Machine-learning estimates, not calculations

Compound	Functional	Remark	Work of separation [J m-2]
cubic TmIn₃(111) on a hexagonal BaTiSi₃O₉(0001) substrate	ML-estimated r2SCAN+rVV10	this method failed a lab check: work of separation	1.91